# ML estimates for possibly hypothetical materials (not first-principles results)

- Ni(001)/C(111) (diamond structure) interface: ML-r2SCAN+rVV10 with HSE06 band edges electron barrier 3.98 eV
- LiAg2VO4 (Cmce): ML-DFT-HSE06 estimated band gap 3.02 eV
- ZnCdS2 (P3m1, no. 156): ML-DFT-r2SCAN static dielectric constant 8.9
- Al3GaCu2P2Se4 (C2, no. 5): ML-DFT-HSE06 estimated band gap 2.06 eV
- SiGe (Ge fraction 0.4375)/SiGe (Ge fraction 0.1875) heterostructure on Si(001): ML-HSE06 with spin–orbit coupling (remark: this method failed a lab check) electron barrier from the first layer into the second -0.09 eV
- ML SnO on an As(0001) electrode: ML-r2SCAN+rVV10 with HSE06 band edges (remark: this method failed a lab check) electron barrier 2.04 eV
- CsZn2AlSe4 (I-42m): ML-r2SCAN+rVV10 hole mass 1.03 m_e
- HfAg3NaSe4 (P-43m, no. 215), (100) slab: ML-DFT-r2SCAN ionization energy 4.45 eV
- Ga2Mo2C (P-3m1, no. 164): ML-DFT-r2SCAN formation energy -0.10 eV/atom
- ScB12/Si(111): ML-DFT-r2SCAN interface energy 1.32 J/m²
- mercuric oxide (P3221, no. 154): ML-DFT-HSE06 electronic permittivity 5.11
- K2Ge2O5·10H2O (C2): ML-r2SCAN+rVV10 bulk modulus 30.7 GPa
- YbSi2(11-21)/CaSe(100) contact: ML-r2SCAN+rVV10 with HSE06 band edges (remark: this method failed a lab check) electron barrier 1.04 eV
- ZnPd3Hf2 (P4mm, no. 99), (110) slab: ML-DFT-r2SCAN work function 4.32 eV
- Hf4Y3RbSb2Te2O24 (P1, no. 1): ML-DFT-r2SCAN bulk modulus 126 GPa
- KAgScCl5 (C2/c), (22-1) surface: ML-r2SCAN+rVV10 surface energy 0.29 J/m2
- W2SeS3 (Pm), N on S's site: ML-r2SCAN+rVV10 with HSE06 band edges (remark: further charges may be stable) transition level above valence band (0/-1) 0.10 eV
- Lu2Ca3Ge5 (Pbcm, no. 57), (111) slab: an ML model of the study of adsorption in HSE06+D4 (starting from r2SCAN's structures) adsorption energy of Cl by HSE06+D4 -2.73 eV
- NH4MgF3 (P-4m2, no. 115), (101) slab: ML-r2SCAN+rVV10 surface energy 0.68 J/m2
- potassium thiogallate (C2, no. 5), (11-1) slab: an ML model of the study of adsorption in HSE06+D4 (starting from r2SCAN's structures) adsorption energy of CO by HSE06+D4 -0.33 eV
- amorphous WTe (density 1.772 g/cm³): ML-r2SCAN+rVV10 (remark: a learned potential made the glass) Young's modulus 39.1 GPa
- PtNdSb2 (P4/nmm, no. 129), (101) slab: ML-DFT-r2SCAN work function 4.51 eV
- ML BiOCl on a Cd(0001) electrode: ML-r2SCAN+rVV10 with HSE06 band edges (remark: this method failed a lab check) electron barrier -0.36 eV
- K2MgH4 (I4/mmm), Ba on K's site: ML-r2SCAN with HSE06 band edges (remark: further charges may be stable) transition level above valence band (+1/0) 4.25 eV
- amorphous La0.6Zr0.4O1.7 on monolayer WS2: ML-r2SCAN with hybrid band edges (remark: a learned potential made the glass; this method failed a lab check) electron barrier 3.10 eV
- ML BiOI on a NiAl(110) electrode: ML-r2SCAN+rVV10 with HSE06 band edges (remark: this method failed a lab check) electron barrier -0.17 eV
- Nb3Sn/c-BN(110): ML-r2SCAN with HSE06 band edges (remark: this method failed a lab check) electron barrier 3.04 eV
- C11H9ClBr2O2 (P-1): ML-r2SCAN+rVV10 mean electron effective mass 6.1 m_e
- Al3Te3O7 (P31m, no. 157): ML-DFT-r2SCAN mean linear thermal expansion at 300 K 7.1 ppm/K
- CuMg (P4/nmm, no. 129), (001) slab: ML-DFT-r2SCAN surface energy 0.83 J/m2
- monolayer PtSe2 on CuZn(110): ML-r2SCAN+rVV10 unrelaxed work of separation 0.92 J/m²
- MgBaO2 (Cmcm, no. 63), (150) slab: ML-DFT-r2SCAN surface energy 0.87 J/m2